Estimates for ideal, clean interfaces

According to estimated r²SCAN+rVV10, rhombohedral Y2C (0001) covered by monoclinic MoO2 (010) has a work of interfacial separation of 3.26 J/m2.

According to estimated r²SCAN+rVV10, cubic Ni3Si (100) covered by cubic ZrRu (110) has a work of interfacial separation of 4.66 J/m2.

According to estimated r²SCAN+rVV10, orthorhombic BaGeO3 (001) covered by orthorhombic BaPdS2 (010) has a work of interfacial separation of 0.79 J/m2.

At the estimated r²SCAN+rVV10 level, the Ta2O5 (111)/RuAl (110) interface (remark: this method failed a lab check: a work of adhesion's change between two substrates) shows a work of separation (WoS) of 1.42 J/m2.

At the estimated r²SCAN+rVV10 level, cubic SrZrO3 (100) covered by cubic Al (100) (remark: this method failed a lab check: work of separation) shows a work of interfacial separation of 1.41 J/m2.

At the estimated r²SCAN+rVV10 level, the Ti2N (101)/Ir (111) interface (remark: this method has passed no lab check, and failed one on pairs that react) shows a work of separation (WoS) of 4.32 J/m2.

According to estimated r²SCAN+rVV10, orthorhombic SrZnO2 (001) covered by orthorhombic ScAlN2 (100) [wurtzite (11-20)] has a work of interfacial separation of 2.19 J/m2.

At the estimated r²SCAN+rVV10 level, orthorhombic In4Te3 (010) covered by tetragonal V3S (110) (remark: this method failed a lab check: work of separation) shows a work of interfacial separation of 0.9 J/m2.

According to estimated r²SCAN+rVV10, orthorhombic AlGaN2 (110) [wurtzite (10-10)] covered by monoclinic MnPS3 (001) has a work of interfacial separation of 0.58 J/m2.

At the estimated r²SCAN+rVV10 level, tetragonal Nb5Si3 (110) covered by cubic Ir (110) shows a work of interfacial separation of 5.68 J/m2.

According to estimated r²SCAN+rVV10, orthorhombic VB (010) covered by tetragonal CoPt (101) has a work of interfacial separation of 4.79 J/m2.

At the estimated r²SCAN+rVV10 level, cubic LiF (100) covered by cubic TiNiSn (110) shows a work of interfacial separation of 0.52 J/m2.

According to estimated r²SCAN+rVV10, cubic ScPt3 (100) covered by orthorhombic Ti6Ge5 (010) has a work of interfacial separation of 3.98 J/m2.

At the estimated r²SCAN+rVV10 level, orthorhombic Ag3Sn (100) covered by cubic SrMg (111) shows a work of interfacial separation of 1.62 J/m2.

At the estimated r²SCAN+rVV10 level, cubic Rb2PtCl6 (111) covered by cubic LaPb3 (111) (remark: this method failed a lab check: work of separation) shows a work of interfacial separation of 0.74 J/m2.

According to estimated r²SCAN+rVV10, cubic CaTe (100) covered by tetragonal ZnF2 (100) has a work of interfacial separation of 0.63 J/m2.